# ML estimates for possibly hypothetical materials (not first-principles results)

[ML-r2SCAN+rVV10] MgZnIn2B2Se7S in #1: estimated bandgap energy = 2.09 eV
[ML-r2SCAN+rVV10] amorphous Cr80Ti20 oxide (remark: a learned potential made the glass): formation energy relative to the pure elements = -2.25 eV atom⁻¹
[ML-r2SCAN+rVV10] single-layer palladium diselenide/copper(111) interface: unrelaxed W_sep = 1.87 J/m^2
[ML-r2SCAN] face-centered cubic Au, yttrium dissolved at low concentration: enthalpy of dissolution of the solute from its elemental form = -2.72 eV